The numbers that follow are not calculations or measurements: all are machine-learned estimates of what the specified method would give. Some random noise has been added.

Within estimated HSE06 hybrid DFT, the capture energy (drop in energy on adding one neutral interstitial to the neutral cluster) for the defect in Si made by adding the N interstitial to the vacancy-centred C2V cluster comes to about 2.8 eV.
Checked the estimated r2SCAN+rVV10 work of separation (relaxed, with the impurity staying on whichever surface gives the lower energy) for Au(111) deposited over S at 12.5 atoms per nm² on O-terminated PdCoO2(0001) (remark: this method has passed no lab check, and failed one on pairs that react) and got about 0.66 J/m².
Note that the estimated r2SCAN meta-GGA segregation energy per atom (most stable interface position minus a position inside the semiconductor) for the Hf_i defect at the buried interface of ZrSi-covered Si(110) (remark: an idealized interface) is -2.0 eV.
For one Ni atom in an interstitial position at the interface of Si(001) with an overlayer of ZrVSi (remark: an idealized interface), we find the estimated r2SCAN meta-GGA segregation energy per atom (most stable interface position minus a position inside the semiconductor) to be -1.3 eV.
Result for the interface between Li(110) and Nb-terminated NbB2(0001) containing 2.4e14 S atoms per square centimetre (remark: not checked against measurements), estimated r2SCAN meta-GGA level, relaxed adhesion energy (work per area to split the interface, minimized over which surface keeps the impurity): about 2.0 J/m².
Estimated r2SCAN+rVV10 | the Tl(0001)/Si2N2O(110) interface after the addition of 2.0e14 atoms/cm² of S (remark: this method failed its lab check) | interfacial work of separation | 0.9 J/m²
The short answer is that the estimated r2SCAN+rVV10 relaxed work of separation (cost per unit area of detaching the film, with the impurity on the more favourable face) for the Nb(110)/La2O3(0001) interface after the addition of 4.3e14 Cl atoms per square centimetre (remark: this method failed a lab check: a work of adhesion's change between two substrates) is about 0.89 J/m².
We consider C on the Si sublattice at the junction of Au2Ga and Si(110) (remark: an idealized interface), for which the estimated r2SCAN meta-GGA interfacial segregation energy (energy at the preferred interface site, taking the semiconductor interior as zero) is -0.7 eV.
The estimated HSE06 hybrid DFT binding energy (positive if they attract) (between neutral defects) for the Te–C complex (Te<sub>Sb</sub>–C<sub>Ga</sub>) in gallium antimonide-I is 0.4 eV.
For Sb on N's site next to interstitial Ti in wurtzite GaN (P63mc), the pair binding energy (neutral pair from neutral constituents, positive if bound) expected from estimated HSE06 hybrid DFT is about 1.1 eV.
Modelling the lanthanum–iron complex (La$_{Ce}$–Fe$_{i}$) in ceria (cerium dioxide) with estimated HSE06 hybrid DFT, one finds that the binding energy (positive if bound) for neutral defects is 1.0 eV.
This section concerns a vacancy decorated with two P on adjacent substitutional sites in Ge with an extra Hf atom between lattice sites attached, whose capture energy (drop in energy on adding one neutral interstitial to the neutral cluster) in estimated HSE06 hybrid DFT is 3.2 eV.
For diamond-cubic Ge (Fd-3m) containing interstitial Ni attached to the Te2V cluster (remark: all defects neutral), estimated HSE06 hybrid DFT gives the incremental interstitial binding energy as 2.3 eV.
In the case of a layer of Nb(110) on a substrate of TiN(001) with an amount of N equivalent to 1 ML sandwiched between them (remark: not checked against measurements), the work of separation from estimated r2SCAN meta-GGA is 0.7 J/m².
The estimated HSE06 hybrid DFT prediction for the binding energy Eb (neutral pair from neutral constituents, energy cost of separating the pair) of the complex formed by gallium-site antimony and a missing arsenic atom in AsGa is 2.9 eV.
The binding energy (positive if they attract) (between neutral defects) for Nb on Zr's site next to P on O's site in monoclinic ZrO2 (P21/c), according to estimated HSE06 hybrid DFT, is 2.7 eV.
